compound, symmetry, case, theory, remark, result
monoclinic As4Co3Cr, Pm, -, "an ML model of the bands' velocities (r2SCAN, with PBEsol's spin-orbit correction)", -, plasma energy ħω_p (r2SCAN) 2.42 eV
tetragonal AlCCrY2, P4/mmm, -, ML-r2SCAN, -, plasma energy ħω_p 2.73 eV
BiSF, P4/nmm, (211) surface, ML-PBEsol, -, ionization potential 5.76 eV
trigonal OSW, P-3m1, (0001)-oriented surface, ML-r2SCAN+D4, -, ionization potential 5.80 eV
orthorhombic Ba21HfIn7La3Rh24, C222, -, ML-r2SCAN, -, plasma energy ħω_p 1.79 eV
cubic Ba2MgO6W, Fm-3m, thulium at the tungsten position, ML-r2SCAN with HSE06 band edges, further charges may be stable; 4f levels left out, (-1/0) acceptor level above the valence band 1.03 eV
Hf0.89Si0.11O0.8N0.8 glass, -, -, ML-r2SCAN+rVV10, a learned potential made the glass, mass density 9.44 g/cc
RhPtSi2, P21/m, -, ML-r2SCAN, -, bulk resistivity at room temperature 28.5 uOhm cm
triclinic Bi3O18Rb3TmV3, P1, -, ML-r2SCAN, -, hole effective mass m_h* 12.3 m_0
TaN on β-Ga2O3(-201), -, -, ML-r2SCAN with HSE06 band edges, this method failed a lab check, n-type Schottky barrier -0.12 eV
hexagonal Ca2CuP3Zn2, P63/mmc, aluminum at the zinc position, ML-DD-RSH-CAM, further charges may be stable, (0/+1) donor level above the valence band 0.89 eV
Ni(100)/1L BiOBr contact, -, -, ML-r2SCAN+rVV10, -, unrelaxed work of adhesion 0.70 J/m²
monoclinic KNp3O9, Pm, -, ML-r2SCAN, -, hole effective mass m_h* 11.9 m_0
"crystalline Al on amorphous ZrO2, interfacial oxygen 7 nm⁻²", -, -, ML-r2SCAN, a learned potential made the glass, unrelaxed W_sep 3.57 J/m²
triclinic Li2C6H4O8Se2·2H2O, P-1, -, ML-r2SCAN and r2SCAN+rVV10, -, static ε_r 5.08
WO_x-inserted amorphous SiO2/HfO2 at a cation dose of 10.9×10¹⁴ cm⁻², -, -, ML-r2SCAN, a learned potential made the glass; this method failed a lab check; the HfO2 is largely crystalline, threshold-voltage change (ΔV_TH) -0.222 V
triclinic Li2O12P3Sc2Te, P-1, (011)-oriented surface, ML-r2SCAN+rVV10, -, ionization potential 5.53 eV
InAsP (50% P)–In0.4375Al0.5625As0.9375Sb0.0625 heterointerface on GaSb(001), -, -, ML-HSE06 with spin–orbit coupling, this method failed a lab check, conduction band offset ΔE_c (positive if lower in InAs0.5P0.5) 0.43 eV
trigonal Co2Fe6Si3V, P-3m1, (01-12)-oriented surface, ML-r2SCAN, -, workfunction 4.73 eV
amorphous Y50Si44Fe6 oxide, -, -, ML-r2SCAN, a learned potential made the glass, estimated E_g including tail states 4.02 eV
As57Te32Ge9Sb2 glass, -, -, ML-r2SCAN with HSE06's shift, a learned potential made the glass; this method failed a lab check, estimated optical band gap E_g from the Tauc plot 0.67 eV
tetragonal BaCaF4, I41/amd, -, ML-r2SCAN+U, -, hole effective mass m_h* 4.2 m_0
orthorhombic Mg3SSi, Imma, -, ML-r2SCAN, -, electron band mass 0.30 m_0
ZnO-Ta2O5-GeO2 glass (molar ratio 56.1:17:26.9), -, -, ML-r2SCAN, a learned potential made the glass, dielectric constant κ (static) 13.7
rhombohedral AgLuTe4Zn2, R3m, (10-14)-oriented surface, ML-r2SCAN, -, ionization potential 5.25 eV
R-3 NiTiO3(0001) on P63/mmc MoSe2(0001), -, -, ML-r2SCAN+rVV10 with HSE06 band edges, -, valence band offset ΔE_v (positive if lower in MoSe2) -0.84 eV
bilayer of InCl3, -, -, ML-r2SCAN+rVV10, this method failed a lab check, interlayer separation energy 0.170 J/m²
"crystalline Ru on amorphous HfSiO4, interfacial oxygen 7 nm⁻²", -, -, ML-r2SCAN, a learned potential made the glass; this method failed a lab check, effective work function 5.90 eV
trigonal Li14Mn2S9, P-3, "chromium at the manganese position, growth conditions giving the lowest defect formation energy", ML-r2SCAN+rVV10 with HSE06 band edges, further charges may be stable, formation energy for E_F in the middle of the band gap 0.76 eV
bilayer PbBi2Te2S2, -, -, ML-r2SCAN+rVV10, this method failed a lab check, interlayer separation energy 0.291 J/m²
In0.5Ga0.5As0.8125P0.1875/In0.125Al0.625Ga0.25As0.5Sb0.5 on InP(110), -, -, ML-HSE06 with spin–orbit coupling, this method failed a lab check, valence band offset ΔE_v (positive if lower in In0.125Al0.625Ga0.25As0.5Sb0.5) -0.22 eV
monolayer arsenene on 1T-TaSe2, -, -, ML-r2SCAN+rVV10 with HSE06 band edges, this method failed a lab check, n-type Schottky barrier 1.26 eV